- Nd2Co(SO4)2(TeO3)2 in P-1, (02-1) surface, from the bulk band edges: ML-r2SCAN+U (remark: 4f levels left out) ionisation energy 6.76 eV
- amorphous Si₀.₅₇Y₀.₂₇Ta₀.₁₆O₁.₃₉N₀.₃₇: ML-r2SCAN (remark: a learned potential made the glass) estimated band gap including tail states 3.16 eV
- Ti₄Pt₁₅Bi in I4̄2m: ML-r2SCAN E_form -0.74 eV atom⁻¹
- N solute in Ru at 800 K: ML-r2SCAN free energy change per solute atom on segregation from the bulk to grain boundaries -1.10 eV
- MgGe₂O₅(011̄) in P1̄, from the bulk band edges: ML-r2SCAN ionisation energy 7.81 eV
- BaSnO₃/LaInO₃ heterojunction (substrate: Sr₀.₅Pb₀.₅SnO₃(001)): an ML model of a dielectric-dependent hybrid + SOC (remark: this method failed a lab check) conduction-band edge of LaInO₃ above that of BaSnO₃ 2.23 eV
- Sc₆Zn₂CdSi₃As₁₂(112) in Cm, from the bulk band edges: ML-r2SCAN+rVV10 ionisation energy 4.88 eV
- Hf₃TaN₄ in Pm3̄m, neutral N-site vacancy (V_N), N-rich: ML-r2SCAN defect formation energy 1.79 eV
- Hf₄N₂C₃ in P6̄m2: ML-r2SCAN estimated energy band gap 0.00 eV
- BaGa2Zn5 in Immm: ML-r2SCAN bare plasma frequency ω_pl 5.12 eV
- Ca₂Ga₃Si in Fmmm: ML-r2SCAN E_form -0.58 eV atom⁻¹
- ScNi₄SbPt₂(102̄) in P1: ML-r2SCAN E_surf 1.51 J m⁻²
- Na₂SiO₃ (sodium metasilicate) in Cmc2₁: ML-r2SCAN (remark: without LO-TO splitting) highest Γ-point phonon frequency 1040 cm-1
- Zn₃SeS₂ in Cc, Cu replacing Zn (Cu_Zn), in the growth that favours it most: ML-r2SCAN with HSE06 band edges (remark: further charges may be stable) formation energy for E_F in the middle of the band gap 0.15 eV
- amorphous ZnO-WO₃-GeO₂ (molar ratio 66:19:15): ML-r2SCAN+rVV10 (remark: a learned potential made the glass) modulus of elasticity 70 GPa
- amorphous Se₆₀As₃₂Ag₈: ML-r2SCAN+rVV10 (remark: a learned potential made the glass) mass density ρ_m 4.86 g cm⁻³